Estimates for ideal, clean interfaces

| formula | theory | remark | result |
|---|---|---|---|
| tetragonal NiSi3P4(100)/orthorhombic TlF(100) stack | surrogate r2SCAN+rVV10 | - | work of interfacial separation 0.28 J/m^2 |
| orthorhombic NiGe(001)/hexagonal TiB2(10-11) stack | surrogate r2SCAN+rVV10 | - | work of interfacial separation 2.66 J/m^2 |
| cubic ThSe(100)/tetragonal CuInTe2(001) stack | surrogate r2SCAN+rVV10 | this method failed a lab check: work of separation | work of interfacial separation 1.25 J/m^2 |
| PdSi(111)/Ni(111) interface | surrogate r2SCAN+rVV10 | this method has passed no lab check, and failed one on pairs that react | work of separation (WoS) 3.61 J/m^2 |
| cubic LaSb(100)/hexagonal Tc(0001) stack | surrogate r2SCAN+rVV10 | - | work of interfacial separation 2.35 J/m^2 |
| baddeleyite-type ZrO2(001)/Al(001) interface | surrogate r2SCAN+rVV10 | this method failed a lab check: a work of adhesion's change between two substrates | work of separation (WoS) 1.31 J/m^2 |
| cubic YPt2(100)/cubic RbGeI3(100) stack | surrogate r2SCAN+rVV10 | this method failed a lab check: work of separation | work of interfacial separation 1.68 J/m^2 |
| tetragonal MnPt(101)/tetragonal CoSn2(110) stack | surrogate r2SCAN+rVV10 | - | work of interfacial separation 2.73 J/m^2 |
| cubic NbRh3(100)/hexagonal Ti2AlC(0001) stack | surrogate r2SCAN+rVV10 | - | work of interfacial separation 5.73 J/m^2 |
| cubic YAg(111)/orthorhombic Ag3Sn(100) stack | surrogate r2SCAN+rVV10 | - | work of interfacial separation 2.06 J/m^2 |
| trigonal Mg4Nb2O9(0001)/tetragonal ZrO2(001) stack | surrogate r2SCAN+rVV10 | - | work of interfacial separation 1.22 J/m^2 |
| tetragonal RuO2(101)/orthorhombic Ni2Ge(101) stack | surrogate r2SCAN+rVV10 | - | work of interfacial separation 2.2 J/m^2 |
| cubic Rh(100)/orthorhombic ZrTe5(010) stack | surrogate r2SCAN+rVV10 | - | work of interfacial separation 1.94 J/m^2 |
| Fm-3m PbF2(111) on P42/mnm TiO2(110) | surrogate r2SCAN+rVV10 | - | work of interfacial separation 1.02 J/m^2 |
| Fd-3m ScNi2(110) on P-6m2 LiPd(10-10) | surrogate r2SCAN+rVV10 | - | work of interfacial separation 3.73 J/m^2 |
| cubic Co2MnSi(110)/hexagonal YbSi2(11-21) stack | surrogate r2SCAN+rVV10 | - | work of interfacial separation 3.07 J/m^2 |
| orthorhombic TlI(001)/rhombohedral RbNdSe2(10-14) stack | surrogate r2SCAN+rVV10 | - | work of interfacial separation 0.43 J/m^2 |
| Cmcm ScGe2(010) on R-3m RbHoS2(11-20) | surrogate r2SCAN+rVV10 | this method failed a lab check: work of separation | work of interfacial separation 0.95 J/m^2 |
| tetragonal Hf2Ge(101)/hexagonal Nb3S4(11-20) stack | surrogate r2SCAN+rVV10 | - | work of interfacial separation 1.85 J/m^2 |
| cubic Rh(100)/monoclinic Y2GeO5(20-1) stack | surrogate r2SCAN+rVV10 | this method failed a lab check: work of separation | work of interfacial separation 1.51 J/m^2 |
| hexagonal MoC(10-10)/cubic CdF2(110) stack | surrogate r2SCAN+rVV10 | this method failed a lab check: work of separation | work of interfacial separation 1.06 J/m^2 |
| cubic Cu(111)/orthorhombic ZnGeN2(100) stack | surrogate r2SCAN+rVV10 | this method failed a lab check: work of separation | work of interfacial separation 2.16 J/m^2 |
| cubic NdZn(111)/cubic Cu(110) stack | surrogate r2SCAN+rVV10 | - | work of interfacial separation 2.76 J/m^2 |
| Pnma NiGe(101) on P21/m Zn3Mo2O9(001) | surrogate r2SCAN+rVV10 | this method failed a lab check: work of separation | work of interfacial separation 1.16 J/m^2 |